| Crystal | Space group | System | Theory | Result |
|---|---|---|---|---|
| BaIn$_2$P$_2$ (10-12) surface | P6$_3$/mmc, #194 | - | an ML model of the study of adsorption in HSE06 (starting from r²SCAN+rVV10's structures) | E$_{ads}$(S) from HSE06 -0.9 eV |
| Au$_2$CdSn (101) surface | Pm, #6 | - | ML-RPBE | DFT-RPBE OH adsorption energy 0.4 eV |
| IrPt (10-13) surface | P-3m1, #164 | - | ML-RPBE | H adsorption energy (RPBE) -0.4 eV |
| Pt$_3$Rb$_2$ (0001) surface | P6$_3$/mmc, #194 | - | an ML model of the study of adsorption in HSE06+D4 (starting from r²SCAN+rVV10's structures) | energy change on hydrogen adsorption using the HSE06 hybrid functional with Grimme's D4 dispersion -0.7 eV |
| Ni$_4$Pd$_2$Pt (021) surface | Cmmm, #65 | - | ML-RPBE | DFT-RPBE OH adsorption energy 0.1 eV |
| BaPt$_3$Al$_2$ (11-22) surface | P6/mmm, #191 | - | an ML model of the study of adsorption in HSE06+D4 (starting from r²SCAN's structures) | energy change on oxygen adsorption using the HSE06 hybrid functional with Grimme's D4 dispersion -1.2 eV |
| ZrNbO$_4$ (011) surface | P2$_1$/c, #14 | - | ML-DFT-r2SCAN | HCOO adsorption energy (r2SCAN) -2.9 eV |
| Ti$_2$Nb$_5$ (31-1) surface | C2/m, #12 | - | an ML model of the study of adsorption in HSE06 (starting from r²SCAN's structures) | ΔE$_{ads}$(H$_2$O) at the HSE06 level -0.9 eV |
| InSb2Se4 | R-3m | (0001) surface | ML-RPBE | DFT-RPBE CO adsorption energy 0.0 eV |
| Zr$_4$CuGe (310) surface | I422, #97 | - | ML-RPBE | O adsorption energy (RPBE) -3.1 eV |
| TcNi6Mn | C2/m | (001) surface | ML-DFT-r2SCAN | NH$_3$ adsorption energy (r2SCAN) -1.1 eV |
| PbCa$_5$Mg$_2$O$_8$ (101) surface | Cmmm, #65 | - | an ML model of the study of adsorption in HSE06 (starting from r²SCAN's structures) | ΔE$_{ads}$(OH) at the HSE06 level 0.8 eV |